Machine-learning estimates, not calculations

ML-r2SCAN meta-GGA predicts that interstitial gallium diffusion in diamond-cubic silicon (q=-1) has a migration barrier of 0.79 eV.

surrogate HSE06 hybrid DFT predicts that a vacancy of Hf next to a vacancy of Hf in monoclinic HfO2 (P21/c) has a pair binding energy (n-type limit, EF = Ec, positive if bound) of -1.76 eV.

ML-predicted HSE06 hybrid DFT predicts that O on Ge's site next to Si on Ge's site in diamond-cubic Ge (Fd-3m) (remark: shallow levels aren't counted) has a charge-state transition level (−/2−) under the CBM of 0.04 eV.

ML-predicted HSE06 hybrid DFT gives the (Fe_i + W_In) complex in bixbyite indium oxide a pair binding energy (W_In³⁺ + Fe_i⁰ ⇌ (W_In–Fe_i)³⁺, positive if bound) of 0.09 eV.

ML-HSE06 hybrid DFT gives the (P_C + Ga_C) complex in 4H-silicon carbide (#186) a pair binding energy (Ga_C⁻ + P_C⁺ ⇌ (Ga_C–P_C)⁰, positive if bound) of 0.33 eV.

ML-estimated HSE06 hybrid DFT predicts that Be on Zr's site next to Na on Hf's site in HfZrO4 (Pc) (an ordered alloy) (remark: shallow levels aren't counted) has a charge-state transition level (3−/5−) referenced to the VBM of 2.25 eV.

estimated HSE06 hybrid DFT predicts that Ba on Zr's site next to F on O's site in monoclinic ZrO2 (P21/c) has a pair binding energy (Ba_Zr⁰ + F_O⁺ ⇌ (Ba_Zr–F_O)⁺, positive if bound) of 0.61 eV.

estimated HSE06 hybrid DFT gives Nb on Si's site next to interstitial Mn in HfSiO4 (I41/amd) (remark: shallow levels aren't counted) a charge-state transition level (3+/2+) referenced to the VBM of 2.46 eV.

surrogate HSE06 hybrid DFT gives interstitial sulfur diffusion in bulk 2H-tungsten diselenide (q=+2) a migration barrier of 1.22 eV.

surrogate HSE06 hybrid DFT predicts that the (Cu_i + Y_Ti) complex in anatase titanium dioxide (remark: shallow levels aren't counted) has a charge-state transition level (2+/+) under the CBM of 2.75 eV.

ML-estimated HSE06 hybrid DFT gives As on N's site next to Ti on Al's site in wurtzite AlN (P63mc) a pair binding energy (p-type limit, EF = Ev, positive if bound) of -0.98 eV.

ML-estimated HSE06 hybrid DFT gives the (Si_O + La_Ti) complex in tetragonal strontium titanate (#140) a pair binding energy (La_Ti⁻ + Si_O⁴⁺ ⇌ (La_Ti–Si_O)³⁺, positive if bound) of 0.59 eV.

ML-HSE06 hybrid DFT gives the (Cl_N + As_N) complex in wurtzite gallium nitride (remark: shallow levels aren't counted) a charge-state transition level (2+/0) referenced to the VBM of 2.99 eV.

ML-predicted HSE06 hybrid DFT gives the (N_i + C_O) complex in beta-gallium oxide (remark: shallow levels aren't counted) a charge-state transition level (4+/3+) referenced to the VBM of 1.02 eV.

ML-estimated HSE06 hybrid DFT gives Cl on O's site next to interstitial F in alpha-Al2O3 (R-3c) (remark: shallow levels aren't counted) a charge-state transition level (2+/+) referenced to the VBM of 0.59 eV.

ML-HSE06 hybrid DFT gives the (Mn_i + V_Mg) complex in magnesium oxide (#225) (remark: shallow levels aren't counted) a charge-state transition level (0/−) referenced to the VBM of 4.24 eV.

ML-predicted HSE06 hybrid DFT predicts that a vanadium interstitial defect neighboring a substitutional nitrogen impurity in diamond (carbon) has a pair binding energy (N_C⁺ + vanadium_i⁺ ⇌ (N_C–vanadium_i)²⁺, positive if bound) of 0.6 eV.

surrogate HSE06 hybrid DFT predicts that the (N_O + Cd_Si) complex in α-quartz silica (remark: shallow levels aren't counted) has a charge-state transition level (2+/+) referenced to the VBM of 1.1 eV.